Estimates, from a fitted model

For each compound: ML-estimated heat conductivity [W/(m K)]; ML-estimated highest optical mode frequency [cm-1]
GdFe4N12: 8.0 1370
Er₂Ge₆La₂O₂₁Yb₂ (C2/m, #12): 3.19 900
As₆Ge₂Mg₃: 3.50 324
As₂Mg₂Yb: 3.57 272
Pd(SeO4)2: 6.2 920
RbDyTe2: 1.54 144
Al₅La₃O₁₂: 6.8 876
K2Ti2Ge3Se11: 0.72 361
K₃SiH₂CSF₃: 1.08 1983
O₃SbYb: 3.21 673
Zr₀.₄₄Ti₀.₅₆CoSb: 12.5 271
Ru₀.₉₁Co₀.₀₉O₂: 15.9 738
CeAsSe2O: 0.87 471
Tl3AsTe3: 0.374 191
Ag₀.₆Au₂.₄PdP₇: 1.80 484
CsAg₄.₈K₀.₂Te₃ (P4₂/mnm, #136): 0.196 170
Be₄O₇W: 8.2 1097
Ca₂.₉₃Ga₀.₀₇Al₂Si₃O₁₂H₀.₂₈ (Ia3̄d, #230): 5.7 1117
Nb₃Se₆Sr: 1.81 291
Mo₀.₆Te₀.₄O₂ (Pbca, #61): 2.90 894
Cu₃NbS₃.₉₁Se₀.₀₉: 3.77 432
La2TeS2: 1.89 263
Bi₁₂LaOs₄: 0.92 179
Cs₀.₃Sn₀.₇: 0.74 181